Task: estimate the ML-r²SCAN result for YO(OH) (space group Amm2).
Answer: Poisson ratio 0.289

Q: What does ML-r2SCAN+rVV10 give for glassy (GeO2)0.895(Ga2O3)0.066(Ta2O5)0.039 (remark: a learned potential made the glass)?
A: The bond length (mean) is 1.782 angstrom.

Q: What does ML-r²SCAN give for Hf2ZrPt3 intermetallic (space group I4mm)?
A: The position of the lowest plasmon resonance is 12.9 eV.

Q: What does ML-r²SCAN give for YAuGa4 (space group Cmcm)?
A: The position of the lowest plasmon resonance is 13.9 eV.